Cs2K2CdAs2 in R-3m, (0001) surface
functional: ML-r²SCAN+rVV10
γ<sub>surf</sub>: 0.2 J/m2

Ti<sub>3</sub>Ga<sub>2</sub>Fe<sub>6</sub>Cu<sub>9</sub> in P-1, (001)-oriented surface
functional: ML-DFT (r2SCAN)
γ<sub>surf</sub>: 1.7 J/m2